According to ML-r2SCAN+rVV10, C8H9Cl2FO4 (P-1) has a ΔEf of -0.51 eV/atom.
At the ML-r2SCAN+rVV10 level, Ra2HOBr (P3m1) shows a hole eff. mass of 6.2 m_e.
According to ML-r²SCAN, H solute in Ni at 750 K has a Gibbs free energy of grain boundary segregation of -0.27 eV.
According to ML-r2SCAN+rVV10, Ta5Ti2Pt4C5 (Pnma) has a shear modulus of 122 GPa.
According to ML-r2SCAN+rVV10, the (110) surface of Hf2TcPd (Fm-3m) has an electron work function of 4.37 eV.
At the ML-r2SCAN with HSE06 band edges level, the TiPt8/diamond(001) metal-semiconductor junction (remark: this method failed a lab check) shows an electron barrier height of 4.42 eV.
At the ML-r2SCAN+rVV10 level, K5CuO2S (P4/mmm) shows a shear modulus of 13.1 GPa.
At the ML-r2SCAN+U level, the (100) surface of Cr(SO4)F (C2/c) (from the bulk band edges) shows an E_vac − E_VBM of 8.60 eV.
According to ML-r2SCAN and HSE06, CdCr2Se4 (F-43m) has a total (electronic + ionic) dielectric constant of 11.5.
According to ML-r2SCAN+rVV10, bilayer Rh2Te3 (remark: this method failed a lab check) has a work of adhesion (Wad) of 0.674 J m-2.
According to ML-r²SCAN, Cu3Co in contact with a-HfO2 (remark: a learned potential made the glass) has an unrelaxed work of adhesion of 1.37 J m-2.
At the ML-r²SCAN level, CuFe6Si (P4/mmm) shows an estimated band-gap energy of 0.00 eV.